# ML estimates for real and hypothetical materials (not first-principles results)

[ML-r2SCAN] CaTi8Fe4N5 (space group P321): resistivity at 300 K = 76 μΩ cm
[ML-r2SCAN+rVV10] amorphous SnO2-In2O3-HfO2 (molar ratio 70.2:17:12.9) (remark: a learned potential made the glass): formation energy = -2.0 eV/atom
[ML-r2SCAN] Ti3Ir on top of Ga2AsP (001): interface energy = 0.0 J/m²
[ML-r2SCAN] P2Pt2SrTm (space group Cmcm): formation energy = -1.3 eV per atom
[ML-r2SCAN+rVV10] Ti(0001) on Ta-ended Ta2N(0001) (ε-Fe2N structure) (remark: this method failed a lab check): work of separation = 5.2 J/m²
[ML-r2SCAN+rVV10] Cu2Mn2Te6W (space group P-421m): static dielectric constant = 10
[an ML model of a dielectric-dependent hybrid with spin–orbit coupling] β-(In0.125Ga0.875)2O3/β-(Al0.625Ga0.375)2O3 heterojunction (substrate: β-Ga2O3(001)) (remark: this method failed a lab check): electron barrier from the first layer into the second = 1.3 eV
[ML-r2SCAN+rVV10] monolayer HfS2 on Au(111): unrelaxed work of separation = 0.5 J/m²
[ML-r2SCAN+U] Hf2MoO6(11-1) surface (space group C2/c): ionization potential = 5.7 eV
[ML-r2SCAN with HSE06 band edges] Pd2Si on AlGaN2(000-1) (remark: this method failed a lab check): electron barrier = 2.8 eV
[ML-r2SCAN] molybdenum monocarbide(10-10) surface (space group P63/mmc): work function = 4.9 eV
[ML-r2SCAN+rVV10] tetragonal NbPd3 (112)/cubic PbS (110) interface (remark: this method failed a lab check): work of separation = 1.8 J/m²
[ML-HSE06] chromium disilicide(101) surface (space group Fddd), from the bulk band edges: ionization potential = 4.8 eV
[ML-r2SCAN] C3CaPd2(10-10) surface (space group P63/mmc): work function = 3.4 eV
[ML-r2SCAN+U] zinc metavanadate (space group C2/m), at 300 kelvin: isotopically pure lattice thermal conductivity = 3 W/(m K)
[ML-r2SCAN+rVV10] amorphous Si87O7C6 (2.423 g/cc) (remark: a learned potential made the glass): formation energy = 0.0 eV/atom